These calculated values have been blurred a little, so none is exact.

The short answer is that the approximate r2SCAN with HSE06 band edges hole barrier height for a rhodium silicide/silicon (111) stack, with segregated P (remark: this method failed its lab check) is 1.24 eV.
We report the approximate r2SCAN vacancy formation energy E_f for V_Nb-mediated Cu_Nb diffusion in bcc Nb as 3.1 eV.
Q: What is the approximate HSE06 binding energy Eb (neutral defects, energy cost of separating the pair) for Be on B's site next to Mg on B's site in BN (F-43m)? A: about 0.98 eV.
For the ΔE_seg (Al0.25Ga0.75N bulk → interface) for Cu_i at the Al0.25Ga0.75N/GaN(0001) heterointerface (2.85×10¹⁴ cm⁻²), the approximate r2SCAN value is about -0.06 eV.
What does approximate HSE06 give for the ΔE_seg (Al0.25Ga0.75N bulk → interface) of interfacial N-site O in the Al0.25Ga0.75N/GaN(0001) heterostructure (2.85×10¹⁴ cm⁻²)? 0.01 eV.
Using approximate HSE06, we find that the (0 0 1) in-plane migration barrier for P migration by the interstitial mechanism in SiC (P63mc, 4H, charge -1) is 1.17 eV.
With the approximate HSE06 with spin–orbit coupling functional, the conduction band discontinuity ΔEc (positive if higher in Al0.5625Ga0.4375N) for the In0.0625Al0.4375Ga0.5N/Al0.5625Ga0.4375N interface (substrate: GaN(0001)) works out to about 0.36 eV.
Estimated hole barrier height for R-3m RbSmO2 (0001) contacted by P-6m2 molybdenum phosphide (0001) (remark: this method failed a lab check: a barrier's change between two metals on one substrate; 4f levels left out) (approximate r2SCAN+rVV10 with HSE06 band edges): about 0.54 eV.
Approximate r2SCAN puts the vacancy formation energy E_f for Re migration by the vacancy mechanism in Ti (P63/mmc, hcp, on Ti's site, paired with a vacancy of Ti) at about 2.0 eV.
Q: What is the approximate r2SCAN+rVV10 with HSE06 band edges conduction band discontinuity ΔEc (positive if higher in Cu2ZnGeS4) for the I-42m copper zinc germanium sulfide (110)/P-1 In4Sn3O12 (001) heterojunction? A: about 0.59 eV.
Q: What is the approximate r2SCAN+rVV10 separation work for P4/mmm SrNb4O6 (001) deposited on P42/nmc hafnium oxide (001) (remark: this method failed a lab check: work of separation)? A: 0.77 J/m2.
The conduction band discontinuity ΔEc (positive if higher in PtTeS) for a PtTeS/tungsten diselenide heterobilayer (remark: unreliable, as it has next to no gap), according to approximate r2SCAN+rVV10 with HSE06 band edges, is -1.61 eV.
